compound & symmetry & case & theory & remark & result \\
\hline
amorphous SiO2/HfO2 with an oxide layer of 75% Ba and 25% Po & - & - & ML-r²SCAN & a learned potential made the glass; this method failed a lab check; the HfO2 is largely crystalline & threshold voltage shift ΔVth -1.342 V \\
Ti₅Ta₄W₂ intermetallic & P-1, #2 & - & ML-r²SCAN & - & modulus of rigidity (G) 55 GPa \\
Al5 In10 Ni8 Rh4 Zr3 & Pmm2, #25 & - & ML-r²SCAN & - & modulus of rigidity (G) 63 GPa \\
Cu6Sn5 & C2/c & - & ML-r²SCAN & - & Drude plasma energy ħΩ_p 5.72 eV \\
RbNaNiAs₂ (rubidium sodium nickel arsenide) & Cmcm, #63 & (100) face & ML-r2SCAN+rVV10 & - & specific surface energy 0.46 J/m² \\
Zr₃Ir in contact with Ga₂AsSb(001) & - & - & ML-r²SCAN & - & interfacial energy per unit area (γ_int) -0.41 J/m² \\
Sb impurity in Ru at T = 400 K & - & - & ML-r²SCAN & - & grain boundary segregation free energy -0.82 eV \\
Ge1 K1 O5 Ta1 & C2/c, #15 & (Ge_Ta + Ta_Ge) defect complex, charge: 0 & ML-r²SCAN & - & formation energy of a close antisite pair 1.53 eV \\
junction between InGaAs (68.75% In) and InGaAs (25% In), (001) orientation, at the in-plane lattice constant of InP & - & - & ML-HSE06 + spin-orbit coupling & this method failed a lab check & hole barrier from In₀.₆₈₇₅Ga₀.₃₁₂₅As into In₀.₂₅Ga₀.₇₅As -0.04 eV \\
melt-quenched amorphous Ta₆₈N₁₉H₁₃ (ρ = 2.304 g/cm³) & - & - & ML-r²SCAN & a learned potential made the glass & DC dielectric constant 17.4 \\
Ni in Ru at 650 K & - & - & ML-r²SCAN & - & grain boundary segregation free energy -0.38 eV \\
La₄Hf₃BiN₂ (lanthanum hafnium bismuth nitride) & Cmmm, #65 & neutral V_N, N-rich & ML-r²SCAN & - & energy of formation 4.17 eV \\
Sc₃In in contact with AlGaAs₂(001) & - & - & ML-r²SCAN & - & interfacial energy per unit area (γ_int) -1.24 J/m² \\
Ba₂Rh₂Sn intermetallic & C2/c, #15 & - & ML-r²SCAN & - & electron-phonon resistivity at 300 K 101 μΩ cm \\
NaPbI3 & Cmcm & (130) surface & ML-r2SCAN+rVV10 & - & ionization potential 6.10 eV \\
Mg1 Ni2 O5(010) slab & Cmcm, #63 & - & ML-RPBE & - & OOH adsorption energy (RPBE) 4.08 eV \\